Surrogate-model predictions

Compound  Symmetry  Case  Method  Result
wurtzite AlN  P6_3mc, no. 186  (S_N–Li_i) defect complex  ML-HSE06 hybrid DFT  association energy (> 0 is attractive) for S_N× + Li_i• + e⁻ → (S_N–Li_i)× 1.13 eV
HfO2  Pca21  Mg on Hf's site next to Nb on Hf's site  surrogate HSE06 hybrid DFT  association energy (> 0 is attractive) for E_F at the CBM -1.04 eV
diamond cubic Si  -  (Co_i–F_i) defect complex  ML-estimated HSE06 hybrid DFT  association energy (> 0 is attractive) for Co_i• + F_i• → (Co_i–F_i)•• -0.14 eV
α-Al2O3  -  (Mo_Al–Sc_Al) defect complex  estimated HSE06 hybrid DFT  association energy (> 0 is attractive) for Mo_Al•• + Sc_Al× → (Mo_Al–Sc_Al)•• 0.14 eV
α-quartz SiO2  P3221  B on Si's site next to Zn on Si's site  surrogate HSE06 hybrid DFT  association energy (> 0 is attractive) for B_Si× + Zn_Si′ → (B_Si–Zn_Si)′ 1.42 eV
monoclinic O2Zr  -  (La_Zr–N_i) defect complex  ML-predicted HSE06 hybrid DFT  association energy (> 0 is attractive) for La_Zr• + N_i••• → (La_Zr–N_i)•••• 0.69 eV
bixbyite In2O3  Ia-3, no. 206  (C_O–La_In) defect complex  ML-estimated HSE06 hybrid DFT  association energy (> 0 is attractive) for neutral pair from neutral constituents 0.05 eV
wurtzite BeO  -  (N_O–Va_Be) defect complex  ML-predicted HSE06 hybrid DFT  association energy (> 0 is attractive) for neutral pair from neutral constituents 2.8 eV